Machine-learning estimates, not calculations

Formula  Space group  System  Method  Remark  Result
HZO  Pc  yttrium–manganese complex (Y_Hf–Mn_i), an ordered alloy  ML-estimated HSE06  -  complex binding energy (Fermi energy at the conduction band edge, energy cost of separating the pair) -0.08 eV
monoclinic ZrO2  P21/c  interstitial H next to interstitial Mn  ML-estimated HSE06  -  complex binding energy ((H_i-Mn_i)²⁻ formed from H_i⁻ + Mn_i⁻, energy cost of separating the pair) 0.07 eV
Y3Al5O12  Ia-3d  C migration by the interstitial mechanism, garnet, charge 0  ML-predicted r2SCAN  -  migration barrier 1.41 eV
diamond cubic silicon  Fd-3m  nickel–silicon complex (Ni_i–Si_i)  ML-estimated HSE06  -  complex binding energy (Fermi energy at mid-gap, energy cost of separating the pair) 0.61 eV
diamond-cubic germanium  -  selenium interstitial migration, charge state +2  surrogate r2SCAN  -  migration barrier 1.32 eV
rutile tin dioxide  -  copper–tellurium complex (Cu_Sn–Te_O)  ML-estimated HSE06  shallow levels aren't counted  triple donor level (3+/2+) above E_v 0.99 eV
wurtzite beryllium oxide  P6_3mc  calcium–fluorine complex (Ca_Be–F_O)  estimated HSE06  shallow levels aren't counted  transition level (3-/5-) above E_v 9.57 eV
sinoite (disilicon dinitride oxide)  -  nitrogen–vacancy complex (N_O–Va_Si)  surrogate HSE06  -  complex binding energy ((N_O-Va_Si)⁻ formed from N_O⁻ + Va_Si⁰, energy cost of separating the pair) 1.84 eV